ML estimates for possibly hypothetical materials (not calculations)

With ML-r²SCAN, we obtain for Ca3GeO5 (I4/mcm) a shear modulus of 57 GPa.

Calculations on amorphous As19Se69S12 (at.%) with ML-r²SCAN (remark: a learned potential made the glass) yield a static dielectric constant of 8.8.

With ML-r²SCAN+rVV10 with HSE06 band edges, we obtain for Sb_Ge in monoclinic BiGeS4 (P21/c, #14) (remark: further charges may be stable) a transition level above valence band (+1/0) of 1.34 eV.

With ML-r²SCAN, we obtain for monoclinic Bi2O2(SO4) (P21/c, #14) a static permittivity of 23.1.

Calculations on V_Al⁰ in triclinic Zr5Ta9Be6Al3C4 (P1, #1) (Al-rich conditions) with ML-r²SCAN yield a defect formation energy of 3.22 eV.

Calculations on Fm-3m Pt(110) on Fdd2 Au2O3(010) with ML-r²SCAN+rVV10 with HSE06 band edges (remark: this method failed a lab check) yield an electron barrier of 1.32 eV.

With ML-r²SCAN, we obtain for Si3O4 (P2) an estimated band gap of 1.90 eV.

With ML-r²SCAN+rVV10, we obtain for monolayer HfS2/Cd(10-10) a unrelaxed work of separation of 0.45 J/m².

With ML-r²SCAN+rVV10, we obtain for amorphous Ti53Zr34Cu13 oxide (remark: a learned potential made the glass) a formation energy of -3.27 eV/atom.

Calculations on the (110) surface plane of cubic Cu22BeAl4 (F-43m, #216) with ML-r²SCAN yield a surface energy of 1.67 J/m2.

With ML-r²SCAN+rVV10, we obtain for tetragonal Cs2RaYbBi2 (P-4m2, #115) an energy of formation of -0.85 eV/atom.

With ML-r²SCAN, we obtain for La3In in contact with AlGaAs2(110) an interface energy of -1.90 J/m².

With ML-r²SCAN, we obtain for Ca3La5PtRh13 (I4/mmm) an energy of formation of -0.58 eV/atom.

With ML-HSE06, we obtain for monoclinic Na2ThSe2Te (C2/m, #12) an estimated band gap of 2.71 eV.

With ML-r²SCAN, we obtain for the (211) surface plane of tetragonal HfAu (P4/mmm, #123) a work function of 3.96 eV.

With ML-r²SCAN, we obtain for the (21-30) surface plane of hexagonal GaSi3N5 (P63/m, #176) an ionization energy of 5.67 eV.

Calculations on the a-Ba0.6Ta0.4O1.6/4H-SiC heterojunction with ML-r²SCAN with hybrid band edges (remark: a learned potential made the glass; this method failed a lab check) yield an electron barrier of 0.21 eV.

With ML-r²SCAN+rVV10, we obtain for amorphous Te54La19Ta14Bi13 oxide (remark: a learned potential made the glass) a density of 6.30 g/cm³.

Calculations on cubic Sn2AcPS4 (P213, #198) with ML-r²SCAN yield a shear modulus of 14.8 GPa.

With ML-r²SCAN, we obtain for amorphous SiO2/HfO2 with a mixed-oxide dipole layer (75% Ac, 25% Hg) (remark: a learned potential made the glass; this method failed a lab check; the HfO2 is largely crystalline) a threshold shift of -0.781 V.

With ML-r²SCAN with HSE06 band edges, we obtain for Al vacancy in Al6WO12 (R-3) (in the growth that favours it most) (remark: further charges may be stable) a formation energy with Fermi level in mid gap of 3.85 eV.

With ML-HSE06, we obtain for rhombohedral Ca2Gd3Te3H7 (R3c, #161) an estimated band gap of 1.89 eV.

With ML-r²SCAN, we obtain for tetragonal ThAsS (P4/nmm, #129) a bulk modulus of 103 GPa.

Calculations on H_i in triclinic KAl3GaP9 (P-1, #2) (in the growth environment that most promotes this defect) with ML-r²SCAN with HSE06 band edges (remark: further charges may be stable) yield a formation energy with Fermi level in mid gap of 1.29 eV.